Predictions of a model fitted to DFT for known or invented materials (not simulated directly)

Calculations on Ir9Ag3In20Y6Pr2 (P3) with ML-r2SCAN (remark: 4f levels left out) yield an estimated band gap of 0.00 eV.

Calculations on TiNaYO4 (P4/nmm) with ML-HSE06 yield a high-frequency dielectric constant of 3.76.